These calculated values have been blurred a little, so none is exact.

Within approximate r2SCAN+rVV10, the work of separation per unit area for ZrO₂(001) [P4₂/nmc]/TiNiSn(100) [F4̄3m] comes to about 1.1 J m-2.
[approximate r2SCAN+rVV10] The interface separation energy for Al(111)/bixbyite-structured In₂O₃(110) (remark: this method failed its lab check) is 2.1 J m-2.
The approximate r2SCAN+rVV10 prediction for the interface separation energy of Mo(110)/YSi(111) is 2.94 J m-2.
For the interface separation energy of Zr(0001)/YF₃(010) (remark: this method failed a lab check: a work of adhesion's change between two substrates), approximate r2SCAN+rVV10 yields about 0.9 J m-2.
Entry for P-3m1 Sb2Te(0001) on P-3m1 SnS2(0001) (remark: this method failed a lab check: work of separation): approximate r2SCAN+rVV10 work of separation per unit area = 0.1 J m-2.
Approximate r2SCAN+rVV10 | CaF₂(110) [Fm3̄m]/Dy₂O₃(110) [Ia3̄] | work of separation per unit area | 2.10 J m-2
Turning to SiO₂(100) [I4̄2d]/SnF₃(110) [Fm3̄m], the approximate r2SCAN+rVV10 work of separation per unit area amounts to about 2.13 J m-2.
Checked the approximate r2SCAN+rVV10 work of separation per unit area for TaC(100) [Fm3̄m]/HfS₂(0001) [P3̄m1] (remark: this method failed a lab check: work of separation) and got about 0.88 J m-2.
Applied to Gd₂BiO₂(103) [I4/mmm]/MoC(101̄0) [P6̄m2], approximate r2SCAN+rVV10 gives the work of separation per unit area as 1.4 J m-2.
Q: What is the approximate r2SCAN+rVV10 work of separation per unit area for Fm-3m VN(100) on Fm-3m Mg2Ge(110) (remark: this method failed a lab check: work of separation)? A: about 1.09 J m-2.
In this work, the interface separation energy for Al(111)/Li₂O(111) (remark: this method failed its lab check) at the approximate r2SCAN+rVV10 level is 0.17 J m-2.
If approximate r2SCAN+rVV10 is used for Sr₃BiN(100) [Pm3̄m]/BaCO₃(101) [Pnma], the resulting work of separation per unit area is about 0.18 J m-2.
Next is MnPt(101) [P4/mmm]/OsAs₂(010) [Pnnm] (remark: this method failed a lab check: work of separation), where approximate r2SCAN+rVV10 puts the work of separation per unit area at about 2.4 J m-2.
